The following values are all machine-learning estimates of the named functional's results, rather than calculations or measurements. Some random noise has been added.

Here the pair stabilization energy (energy saved by combining two neutral defects into a neutral complex) for the As_O substitutional defect directly beside one Be atom in place of a host Al atom in Al2O3 (R-3c) is given by ML-predicted HSE06 as 2.67 eV.
Turning to Si with the Sb_Si substitutional defect sitting right next to one Mo atom in an interstitial position, the ML-predicted HSE06 binding energy (separated minus paired, all defects neutral) amounts to 0.45 eV.
Density functional theory with ML-predicted r2SCAN puts the solute segregation energy (energy with the dopant at its preferred interface site less that with it in the semiconductor) for a single Ti interstitial at the interface that Ge(001) forms with amorphous La2O3 (remark: an idealized interface; a learned potential made the glass) at -5.21 eV.
Applied to the Mo2C/Si(110) interface with one Ni atom in an interstitial position (remark: an idealized interface), ML-predicted r2SCAN gives the interfacial dopant segregation energy as about -1.5 eV.
